Estimates, from a fitted model

ML-estimated formation enthalpy [eV per atom]:
Ca2ZnP2 (I4/mmm) is -1.07
C3N (Cmmm) is 0.19
CrScBa2BrN3 is -1.46
Ba3Tb3P5 is -1.49
B4.222Ru0.9Fe0.1 is -0.22
CeHO is -2.44
Ni0.9Pd0.1P2 is -0.45
Ga$_{3}$Pt is -0.47
CeSn is -0.82
CuCd$_{2}$ is -0.01
DyLuSe$_{3}$ is -2.06
K2NaLaCl6 is -2.43
Al$_{13}$Fe$_{2}$CuRu is -0.29
Te$_{0.9}$Co$_{0.86}$Bi$_{0.1}$ is -0.19
Fe$_{3}$Mo is 0.02
CeCoAl is -0.49
Tb2NiTiO6 is -3.20
HfGa$_{1.94}$Zn$_{1.06}$ is -0.45
WBeO$_{4}$ is -2.51
K$_{2}$PtI$_{4}$ is -1.06
Dy2Ru2O7 is -2.50
Fe$_{2}$(MoO$_{4}$)$_{3}$(H$_{2}$O)$_{9}$ is -1.32
Rh$_{2}$Se$_{3}$ is -0.46
Ba5SeO8 is -2.61
Ca11Ce2N10 is -1.20
CsBi$_{2}$Br$_{7}$ is -1.03
Ag$_{2}$P is 0.02
NBrO3 is -0.06
Rb3FeF6 is -2.89
Y$_{2}$Sn$_{2}$S$_{7}$ is -1.36
Lu$_{6}$FeIn$_{2}$ is -0.38
RbBrO4 is -0.50